Machine-learning estimates, not calculations

ML-predicted HSE06 gives Zr(i) carrying total charge +4 in Si2N2O (orthorhombic) a migration enthalpy of 1.53 eV. ML-r2SCAN predicts that Nb atom at an interstitial site in charge state +5 in Al2O3 in C2/m (θ-phase) has an activation energy for migration of 2.03 eV. ML-r2SCAN gives the Pt interstitial with charge +2 in rock-salt MgO a kinetic barrier to long-range diffusion of 1.29 eV. ML-r2SCAN gives Cr on interstitial sites, q = 0 in InGaAs2 in P-4m2 (ordered zinc-blende) a migration barrier of 0.37 eV. ML-estimated r2SCAN predicts that the +3 state of Sb interstitial in Sc2O3 (bixbyite) has a migration energy of 1.87 eV. estimated r2SCAN predicts that O hopping via vacancies in Cu in Fm-3m (fcc, on Cu's site, paired with a vacancy of Cu) has a kinetic barrier to long-range diffusion of 0.64 eV. estimated r2SCAN gives the -1 state of N(i) in ZrO2 (tetragonal) a hopping barrier for long-range diffusion of 1.18 eV. surrogate HSE06 gives Nb substituting Cd and migrating via a Cd vacancy, q = +1 in CdTe in F-43m (zinc-blende) a rate-limiting migration barrier of 1.59 eV.